Throughout this document, values are a machine-learned model's estimates of what the named functional would produce, not calculations or measurements. Some random noise has been added.

The surrogate HSE06 hybrid DFT result for the E$_{bind}$ (neutral pair from neutral constituents, > 0 is attractive) of Bi on O's site next to interstitial Al in theta-Al2O3 (C2/m) is 3.0 eV.
The predicted binding energy of the complex (neutral pair from neutral constituents, energy cost of separating the pair) for a vacancy of O next to Pd on Hf's site in monoclinic HfO2 (P21/c), using surrogate HSE06 hybrid DFT, is 5.2 eV.
In the surrogate HSE06 hybrid DFT description of an interstitial Mn atom adjacent to Bi incorporated on the O sublattice in B4 zinc oxide, the Eb (neutral defects, energy cost of separating the pair) is 2.0 eV.
With the surrogate HSE06 hybrid DFT functional, the pairing energy (neutral defects, positive = bound) for the Nb-P pair (Nb_Si–P_Si) in 3C-silicon carbide works out to about 1.19 eV.
Using surrogate HSE06 hybrid DFT, we find that the binding energy (positive if they attract) (between neutral defects) for the (V_O–Sc_Zn) defect complex in wurtzite ZnO (P6₃mc, no. 186) is -0.4 eV.
Entry for the antimony-sodium pair ($\mathrm{Sb_{As}}$–$\mathrm{Na_{i}}$) in gallium arsenide: surrogate HSE06 hybrid DFT binding energy E$_{b}$ for neutral defects (energy cost of separating the pair) = about 0.4 eV.
Our surrogate HSE06 hybrid DFT estimate of the association energy for neutral defects (positive means attraction) for the Nb–H complex (Nb_i–H_Se) in 2H-WSe2 is 2.9 eV.
System: the nickel–zirconium complex (NiGa–ZrGa) in GaN (gallium mononitride); functional: surrogate HSE06 hybrid DFT; binding energy for neutral defects (> 0 is attractive): about 0.7 eV.
Q: What is the surrogate HSE06 hybrid DFT pairing energy (neutral defects, > 0 is attractive) for F on Se's site next to Si on Se's site in 2H-WSe2 (P63/mmc)? A: 1.25 eV.
For B on Ga's site next to interstitial O in InGaZnO4 (P2/m, an ordered alloy), we find the surrogate HSE06 hybrid DFT association energy (neutral pair from neutral constituents, energy released on pairing) to be about 1.1 eV.
Question: For an added Ni atom on top of the layer immediately neighbouring one Mo atom adsorbed on the sheet in 1L MoS$_2$, what is the neutral-state binding energy in surrogate HSE06 hybrid DFT? Answer: 2.14 eV.
Based on surrogate HSE06 hybrid DFT, the binding energy (positive if they attract) (between neutral defects) for S on O's site next to interstitial Cu in rutile TiO2 (P42/mnm) is estimated at 0.1 eV.
Checked the surrogate HSE06 hybrid DFT Eb (positive if bound) for neutral defects for the (Cr_i + Se_P) complex in InP and got 0.1 eV.
For the Zr-Si pair (Zr_i–Si_O) in beta-gallium(III) oxide, we find the surrogate HSE06 hybrid DFT E_bind (positive if bound) for neutral pair from neutral constituents to be 1.5 eV.
